Estimates, from a fitted model

CuTe2F has an ML-estimated maximum zone-centre phonon frequency of 245 cm⁻¹ at room temperature.
Nd2Br3 has an ML-estimated maximum zone-centre phonon frequency of 168 cm⁻¹ at room temperature.
As6Ba3Co3GeO17 has an ML-estimated maximum zone-centre phonon frequency of 825 cm⁻¹ at room temperature.
Fe2Mo3S8 has an ML-estimated maximum zone-centre phonon frequency of 522 cm⁻¹ at room temperature.